Estimates, from a fitted model

# ML-estimated heat of formation [eV per atom]; ML-estimated atomic volume Ω [Å³ per atom]; ML-estimated modulus of rigidity [gigapascals]; ML-estimated bulk modulus B [GPa]; ML-estimated Debye θ [K]
BaCdBi2MoO8 -1.88, 15.73, 28.3, 59, 256
BaSb₂O₃(PO₄)₂ -2.33, 13.71, 39.3, 57, 391
Ta₅Ge₃ -0.40, 16.50, 102, 209, 346
Cd₂Zr -0.22, 21.0, 42.0, 88, 245
BiS0.14Se0.86I -0.36, 31.7, 11.5, 23.3, 128
Ce2InFeN4 -1.13, 13.87, 69, 151, 390
Hf3Ge8 -0.47, 17.70, 75, 119, 358
Br₃Sc -1.99, 30.5, 10.0, 15.5, 165
Dy₂AlSb₃ -0.88, 26.9, 35.1, 66, 242
Cu₂SnO₄ -1.25, 11.11, 55, 123, 418
NdH2Br -1.22, 17.22, 23.6, 39.7, 257
Ce₂Ge₂O₇ -2.93, 13.77, 53, 124, 421
P4/n IrO₅Pr₂ -2.67, 13.82, 55, 147, 358
Na₃Ba₆Nb₃BN₁₁ -1.03, 18.01, 32.2, 69, 294
HfN₀.₄₇O₀.₄₇ -2.30, 11.85, 128, 245, 381
Gd₂NbFe₁₁ -0.07, 14.54, 63, 131, 349
NiNb₂ -0.15, 15.61, 69, 203, 357
Cs3N -0.11, 43.8, 3.83, 10.3, 86.5
Fe₃Ge₅F₁₉ -2.36, 14.50, 16.7, 30.2, 274
BaFe₂ 0.20, 22.3, 17.7, 44.8, 182
Gd₃In₂Ga₃S₁₂ -1.41, 22.5, 26.9, 62, 273
Sr₃As₂ -1.24, 32.3, 20.4, 39.4, 228
Hf2Cr8Te13 -0.52, 24.4, 26.4, 46.0, 199
YIO -3.02, 24.0, 23.6, 37.8, 223